Output of a DFT surrogate for known or invented materials (not calculations):

Crystal & Symmetry & Theory & Optical refractive index \\
\hline
Sn$_2$USr$_4$BaAs$_2$O$_7$ & P2$_1$/c, No. 14 & ML-DFT-HSE06 & 2.42 \\
GaBiO$_3$ & Pm, No. 6 & ML-r²SCAN+U and HSE06 & 2.19 \\
Ba2CaTeO6 & P21/c & ML-DFT-HSE06 & 1.88 \\
Be4MnS5 & C2/m & ML-r²SCAN and HSE06 & 2.32 \\
Cs$_2$CoS$_2$O$_6$ & C2/m, No. 12 & ML-DFT-HSE06 & 1.67 \\
Li$_2$MoC$_8$N$_8$ & I4/mcm, No. 140 & ML-DFT-r2SCAN & 1.613 \\
CrBiS$_3$ & P2$_1$/m, No. 11 & ML-r²SCAN and r²SCAN+rVV10 & 3.26 \\
MnNa$_4$F$_6$ & R-3c, No. 167 & ML-DFT-HSE06 & 1.389 \\
BiTeI & Pnma, No. 62 & ML-r²SCAN and r²SCAN+rVV10 & 3.27 \\
SmAgTe$_2$ & R-3m, No. 166 & ML-DFT-HSE06 & 3.10 \\
TeCl2Si & I-42d & ML-DFT-HSE06 & 1.89 \\
KMn(CN)3 & P-1 & ML-DFT-HSE06 & 1.88 \\
NaZnF3 & Pnma & ML-r²SCAN+U and HSE06 & 1.453 \\
Pb$_3$Zn$_3$RuO$_{14}$P$_2$ & P321, No. 150 & ML-DFT-r2SCAN & 2.11 \\
GaCsPo$_2$ & C2/c, No. 15 & ML-DFT-r2SCAN & 2.56 \\
CuFeLi2I4Br14 & Cc & ML-r²SCAN and r²SCAN+rVV10 & 2.43 \\
Al$_3$TiSrH$_3$O$_9$ & P-3m1, No. 164 & ML-r²SCANh, of the electrons alone, at long wavelengths & 1.76 \\
TiCoNd$_2$O$_6$ & P2$_1$/c, No. 14 & ML-r²SCAN+U and HSE06 & 2.19 \\
kesterite SnMgCu$_2$S$_4$ & - & ML-r²SCAN+rVV10 and HSE06 & 2.58 \\
RhCoNd$_2$O$_6$ & P2$_1$/c, No. 14 & ML-r²SCAN and HSE06 & 2.44 \\
pyrochlore Zr$_2$Tb$_2$O$_7$ & - & ML-r²SCAN, of the electrons alone, at long wavelengths & 2.10 \\
Y$_2$GeRuO$_8$ & C2, No. 5 & ML-DFT-HSE06 & 2.22 \\
Y$_2$SrF$_8$ & C2/m, No. 12 & ML-r²SCAN0, of the electrons alone, at long wavelengths & 1.504 \\
ZnMnF$_3$ & P-1, No. 2 & ML-DFT-HSE06 & 1.616 \\
YMoN3 & C2/c & ML-DFT-HSE06 & 2.54 \\
FeCrNaF$_6$ & P321, No. 150 & ML-DFT-HSE06 & 1.470 \\
PbK$_2$As$_4$O$_{12}$ & I-4, No. 82 & ML-DFT-r2SCAN & 1.74 \\
Ag2BiSbSe4 & Pbcm & ML-r²SCAN, of the electrons alone, at long wavelengths & 4.12 \\
SmSbO4 & P21/c & ML-DFT-r2SCAN & 2.01 \\
CdZnUCa$_6$O$_{11}$ & C2/c, No. 15 & ML-DFT-r2SCAN & 1.98 \\
BiCa4O(BO3)3 & Cm & ML-DFT-HSE06 & 1.79 \\
Mg2Mn6CdHg3Se12 & P-1 & ML-DFT-r2SCAN & 2.72 \\